{"formula": "PdCl4", "sg": "P2_12_12_1", "xc": "ML-DFT (r2SCAN)", "formation energy per atom [eV per atom]": -0.5}
{"formula": "Y2ZnCu", "sg": "Amm2", "xc": "ML-DFT (r2SCAN)", "estimated Eg [eV]": 0.0}
{"formula": "ZrSiSe/1L SnSe2 contact", "xc": "ML-r²SCAN+rVV10 with HSE06 band edges", "remark": "this method failed a lab check", "ΦBn [eV]": 0.2}
{"formula": "KCu2NbSb4(010)", "sg": "Ama2", "xc": "ML-r²SCAN+rVV10", "IP [eV]": 3.5}
{"formula": "KYSn4S10", "sg": "C2/m", "xc": "ML-r²SCAN+rVV10", "estimated Eg [eV]": 1.8}
{"formula": "TiIn14Sb15", "sg": "I-4", "xc": "ML-r²SCAN+rVV10", "estimated Eg [eV]": 0.0}
{"formula": "amorphous aluminum hafnium silicon oxynitride (Hf/(Al+Hf+Si) = 0.32, Si/(Al+Hf+Si) = 0.08, N/(N+O) = 0.3)", "xc": "ML-r²SCAN with HSE06's shift", "remark": "a learned potential made the glass; this method failed a lab check", "estimated optical band gap Eg from the Tauc plot [eV]": 4.3}
{"formula": "amorphous Co0.54P0.31B0.15", "xc": "ML-DFT (r2SCAN)", "remark": "a learned potential made the glass; the modulus is about 15% above a fully relaxed glass's", "E [GPa]": 175}
{"formula": "Zr(0001)/rutile-type TiO2(110) stack", "xc": "ML-r²SCAN+rVV10 with HSE06 band edges", "ΦBn [eV]": 0.3}
{"formula": "monolayer ZrNCl on AuAl2(111)", "xc": "ML-r²SCAN+rVV10", "ideal work of separation (unrelaxed) [J/m2]": 0.4}
{"formula": "SrPbHf2O6(11-20)", "sg": "R3", "xc": "ML-DFT (r2SCAN)", "surface energy per unit area [J/m2]": 1.2}
{"formula": "La12Ni6Ga", "sg": "Im-3", "xc": "ML-DFT (r2SCAN)", "formation energy per atom [eV per atom]": -0.3}
{"formula": "TlTa(PO4)2", "sg": "P-3m1", "xc": "ML-hybrid DFT (HSE06)", "estimated Eg [eV]": 4.6}
{"formula": "NiCr2Se4", "sg": "C2/m", "case": "(11-1) surface", "xc": "ML-DFT (r2SCAN)", "surface energy per unit area [J/m2]": 0.5}
{"formula": "NbMnBe", "sg": "Imma", "xc": "ML-DFT (r2SCAN)", "B0 [GPa]": 132}
{"formula": "HfS2", "sg": "R-3m", "case": "Cl-on-S substitution", "xc": "ML-DD-RSH-CAM", "remark": "further charges may be stable", "(−/0) CTL above the VBM [eV]": 2.3}
{"formula": "Ni3ScO6(0001)", "sg": "R-3", "xc": "ML-DFT (r2SCAN)", "surface energy per unit area [J/m2]": 1.0}
{"formula": "KNaNb2F12", "sg": "P-1", "case": "at 300 K", "xc": "ML-DFT (r2SCAN)", "isotopically pure κph [W/mK]": 0.6}
{"formula": "Ca3Au2Sb2", "sg": "C2/m", "xc": "ML-DFT (r2SCAN)", "B0 [GPa]": 50}
{"formula": "amorphous Al95Mg5 oxynitride with 16% N", "xc": "ML-r²SCAN+rVV10", "remark": "a learned potential made the glass", "formation energy per atom [eV per atom]": -2.9}
{"formula": "SrZrO3/K0.5Ag0.5TaO3 heterostructure on a (001) BaZr0.25Ti0.75O3 substrate", "xc": "an ML model of a dielectric-dependent hybrid with spin–orbit coupling", "remark": "this method failed a lab check", "barrier height for holes going from SrZrO3 to K0.5Ag0.5TaO3 [eV]": -0.7}
{"formula": "amorphous Hf94Lu6 oxynitride with 31% N", "xc": "ML-r²SCAN+rVV10", "remark": "a learned potential made the glass", "E [GPa]": 161}
{"formula": "LaSi on an InGaAs2(001) substrate", "xc": "ML-DFT (r2SCAN)", "interfacial energy [J/m2]": -0.9}
{"formula": "Pt2Cu3", "sg": "R-3m", "xc": "ML-DFT (r2SCAN)", "bare plasma frequency ωpl [eV]": 7.0}